amorphous B-Ca-Au (10 at.% Ca and 7 at.% Au, balance B) by ML-r2SCAN meta-GGA (remark: a learned potential made the glass; the modulus is about 15% above a fully relaxed glass's) => elastic modulus (E) 171 GPa
monoclinic YNbO4 [P2/c, #13] by ML-r2SCANh => low-frequency dielectric constant 17.4
rhombohedral Ti3V3Au2 [R32, #155] by ML-r2SCAN meta-GGA => E_f -0.29 eV per atom
C6H11N2O4P [C2221] by ML-r2SCAN and r2SCAN+rVV10 => electronic dielectric constant 2.50
vanadium(100) deposited on tellurium(10-10) by ML-r2SCAN+rVV10 with HSE06 band edges (remark: this method failed a lab check) => n-type Schottky barrier 0.35 eV
orthorhombic Sc3RhO [Cmcm, #63], neutral v_O, oxygen-rich environment by ML-r2SCAN meta-GGA => defect formation enthalpy ΔHf 6.41 eV
triclinic Ca4SnPbS2Br4O2 [P-1, #2] by ML-r2SCAN+rVV10 => hole effective mass 1.27 m_0
amorphous As72Y28 oxide by ML-r2SCAN meta-GGA (remark: a learned potential made the glass) => formation energy -2.35 eV per atom
amorphous SiAlSrON (22.9 at.% Si, 13.2 at.% Al, 2.7 at.% Sr, 46.4 at.% O and 14.7 at.% N) by ML-r2SCAN meta-GGA (remark: a learned potential made the glass) => formation energy -2.51 eV per atom
amorphous Zn0.8Ti0.2O1.2 on Si3Ge by ML-r2SCAN with hybrid band edges (remark: a learned potential made the glass; this method failed a lab check) => conduction band offset (CBO, barrier for electrons) 0.02 eV
triclinic KGaP7Te12 [P1, #1], temperature: 300 by ML-r2SCAN meta-GGA => Tr(κL)/3 of the isotopically pure material at 300 K (BTE, r2SCAN functional) 0.287 W/(m·K)
amorphous Ta82Au18 oxide by ML-r2SCAN+rVV10 (remark: a learned potential made the glass) => density 7.79 g/cm³
monoclinic BiFe3O6 [P21/c, #14], (001) facet, from the bulk band edges by ML-r2SCAN+U => E_vac − E_VBM 5.46 eV
amorphous S-Ge-Sb (35 at.% Ge and 28 at.% Sb, balance S) by ML-r2SCAN+rVV10 (remark: a learned potential made the glass) => formation energy -0.07 eV per atom
β-Al0.5In0.25Ga1.25O3–β-AlIn0.25Ga0.75O3 heterointerface on β-Al0.5In0.5GaO3(010) by an ML model of a dielectric-dependent hybrid with spin–orbit coupling (remark: this method failed a lab check) => valence band offset of β-Al0.5In0.25Ga1.25O3 with respect to β-AlIn0.25Ga0.75O3 0.18 eV
rhombohedral Gd2MgZrO6 [R3, #146] by ML-HSE06 hybrid DFT => predicted bandgap 6.21 eV
orthorhombic KIn3Se4 [Cmc21, #36] by ML-r2SCAN meta-GGA => elastic shear modulus 11.4 GPa
amorphous Se-Sb-S-Ge (25 at.% Sb, 11 at.% S and 4 at.% Ge, balance Se) by an ML model of a learned potential => density 4.72 g/cm³
hexagonal Ce2CSe [P63/mmc, #194], C_Se + Se_C antisite pair, charge: 0 by ML-r2SCAN meta-GGA => close anti-site pair energy 2.62 eV
hexagonal SrVGa3 [P63/mmc, #194] by ML-r2SCAN meta-GGA => bulk modulus B 63 GPa
Rb2SrZn2Se4 [C2/m], (001) surface, from the bulk band edges by ML-HSE06 hybrid DFT => E_vac − E_VBM 3.32 eV
orthorhombic Rb2GeF4 [Pnma, #62], (112) facet, from the bulk band edges by ML-HSE06 hybrid DFT => E_vac − E_VBM 6.16 eV
monoclinic Ca3Sc2In4O12 [P21/c, #14], v_Sc by ML-r2SCAN with HSE06 band edges (remark: further charges may be stable) => donor level (+/0) above Ev 1.16 eV
amorphous Zr37Fe33Bi30 oxide by ML-r2SCAN meta-GGA (remark: a learned potential made the glass) => total dielectric constant (electronic + ionic) 22.4